Rough figures, taken from calculations and perturbed at random

1. wurtzite BeO, C(O) diffusing via V(O) carrying total charge -2: approximate HSE06 (remark: At the highest saddle the closed shell isn't the lowest electronic state) migration barrier (within the (0 0 1) plane) 5.37 eV
2. GaP (space group F-43m), vacancy-mediated boron diffusion, zinc-blende, on Ga's site, paired with a vacancy of Ga, charge -3: approximate r2SCAN (remark: The lowest form's or the saddle's largest moves, in the smaller cell and then in HSE06, add up to over 0.8 Å, so HSE06's value is less sure) long-range migration barrier (in all three dimensions) 2.81 eV
3. bulk hexagonal BN, +1 state of interstitial Na atoms: approximate r2SCAN rate-limiting migration barrier (within the (0 0 1) plane) 0.54 eV
4. Si (space group Fd-3m), Ag interstitial in the +1 charge state, diamond-cubic: approximate HSE06 kinetic barrier to long-range diffusion (in all three dimensions) 0.39 eV